Properties predicted by machine learning (not calculations).

ML-r2SCAN+rVV10 gives amorphous (SiO2)0.726(Ta2O5)0.274 (remark: a learned potential made the glass) a formation energy per atom (E_form) of -2.97 eV atom⁻¹. ML-r2SCAN meta-GGA predicts that amorphous Ni57B23P20 (remark: a learned potential made the glass) has a formation energy per atom (E_form) of -0.23 eV atom⁻¹. ML-r2SCAN+rVV10 gives amorphous (La2O3)0.316(SiO2)0.605(TiO2)0.079 (remark: a learned potential made the glass) a formation energy per atom (E_form) of -3.44 eV atom⁻¹. ML-r2SCAN+rVV10 predicts that amorphous Ge51Te49 (remark: a learned potential made the glass) has a formation energy per atom (E_form) of 0.08 eV atom⁻¹. ML-r2SCAN+rVV10 gives amorphous Hf0.55Zr0.31Al0.14O0.91N0.68 (remark: a learned potential made the glass) a formation energy per atom (E_form) of -2.75 eV atom⁻¹. ML-r2SCAN+rVV10 predicts that amorphous (Ta2O5)0.6(SiO2)0.192(ZnO)0.096(HfO2)0.112 (remark: a learned potential made the glass) has a formation energy per atom (E_form) of -3.01 eV atom⁻¹. ML-r2SCAN+rVV10 gives amorphous Sn65Ga29Zn6 oxide (remark: a learned potential made the glass) a formation energy per atom (E_form) of -1.80 eV atom⁻¹. ML-r2SCAN+rVV10 gives amorphous Si64Zr18Al18 oxynitride with 40% N (remark: a learned potential made the glass) a formation energy per atom (E_form) of -2.29 eV atom⁻¹. ML-r2SCAN+rVV10 predicts that amorphous (Al2O3)0.449(ZnO)0.493(SiO2)0.058 (remark: a learned potential made the glass) has a formation energy per atom (E_form) of -2.73 eV atom⁻¹. ML-r2SCAN+rVV10 predicts that amorphous (SiO2)0.613(Al2O3)0.227(ZnO)0.16 (remark: a learned potential made the glass) has a formation energy per atom (E_form) of -2.90 eV atom⁻¹. ML-r2SCAN+rVV10 predicts that amorphous In42Al30Ga15Ti13 oxide (remark: a learned potential made the glass) has a formation energy per atom (E_form) of -2.45 eV atom⁻¹. ML-r2SCAN+rVV10 predicts that amorphous (GeO2)0.62(ZnO)0.38 (remark: a learned potential made the glass) has a formation energy per atom (E_form) of -1.69 eV atom⁻¹. ML-r2SCAN+rVV10 gives amorphous (Li2O)0.467(MgO)0.361(Al2O3)0.172 (remark: a learned potential made the glass) a formation energy per atom (E_form) of -2.66 eV atom⁻¹. ML-r2SCAN+rVV10 gives amorphous Si63Ga16Te21 (remark: a learned potential made the glass) a formation energy per atom (E_form) of 0.10 eV atom⁻¹. ML-r2SCAN+rVV10 predicts that amorphous (Nb2O5)0.629(GeO2)0.276(Ga2O3)0.095 (remark: a learned potential made the glass) has a formation energy per atom (E_form) of -2.60 eV atom⁻¹. ML-r2SCAN+rVV10 predicts that amorphous Si47C39N14 (2.216 g/cm3) (remark: a learned potential made the glass) has a formation energy per atom (E_form) of 0.09 eV atom⁻¹. ML-r2SCAN+rVV10 gives amorphous Sn66In14Ni14P6 oxide (remark: a learned potential made the glass) a formation energy per atom (E_form) of -1.79 eV atom⁻¹. ML-r2SCAN+rVV10 gives amorphous (Al2O3)0.321(ZnO)0.54(In2O3)0.139 (remark: a learned potential made the glass) a formation energy per atom (E_form) of -2.37 eV atom⁻¹. ML-r2SCAN+rVV10 gives amorphous P13S87 (at.%) (remark: a learned potential made the glass) a formation energy per atom (E_form) of -0.04 eV atom⁻¹. ML-r2SCAN meta-GGA predicts that amorphous W52Fe39Ir9 (remark: a learned potential made the glass) has a formation energy per atom (E_form) of 0.30 eV atom⁻¹. ML-r2SCAN+rVV10 gives amorphous As58Ge12Te30 (remark: a learned potential made the glass) a formation energy per atom (E_form) of 0.11 eV atom⁻¹. ML-r2SCAN+rVV10 gives amorphous Ge19As47Sb7Se27 (at.%) (remark: a learned potential made the glass) a formation energy per atom (E_form) of 0.00 eV atom⁻¹. ML-r2SCAN+rVV10 gives Ni81Si7B12 glass (at.%, 1.950 g/cm3) (remark: a learned potential made the glass) a formation energy per atom (E_form) of 0.00 eV atom⁻¹. ML-r2SCAN+rVV10 gives amorphous Pb95H5 (at.%, 2.192 g/cm3) (remark: a learned potential made the glass) a formation energy per atom (E_form) of 0.00 eV atom⁻¹. ML-r2SCAN meta-GGA gives Fe55Ta16Zr11Si18 glass (at.%) (remark: a learned potential made the glass) a formation energy per atom (E_form) of -0.10 eV atom⁻¹. ML-r2SCAN+rVV10 predicts that amorphous (B2O3)0.538(SrO)0.462 (remark: a learned potential made the glass) has a formation energy per atom (E_form) of -2.82 eV atom⁻¹. ML-r2SCAN meta-GGA gives Co56Ni29W15 glass (at.%) (remark: a learned potential made the glass) a formation energy per atom (E_form) of 0.17 eV atom⁻¹. ML-r2SCAN+rVV10 predicts that amorphous Si50Al40Ca10 oxynitride with 20% N (remark: a learned potential made the glass) has a formation energy per atom (E_form) of -2.69 eV atom⁻¹. ML-r2SCAN+rVV10 predicts that amorphous As13Se40S47 (at.%) (remark: a learned potential made the glass) has a formation energy per atom (E_form) of 0.07 eV atom⁻¹. ML-r2SCAN+rVV10 predicts that amorphous Sn24Ge5Te43S28 (at.%) (remark: a learned potential made the glass) has a formation energy per atom (E_form) of -0.12 eV atom⁻¹. ML-r2SCAN+rVV10 gives amorphous Ta oxynitride with 40% N (remark: a learned potential made the glass) a formation energy per atom (E_form) of -2.29 eV atom⁻¹. ML-r2SCAN meta-GGA gives amorphous Co44Fe11B40P5 (at.%) (remark: a learned potential made the glass) a formation energy per atom (E_form) of -0.06 eV atom⁻¹.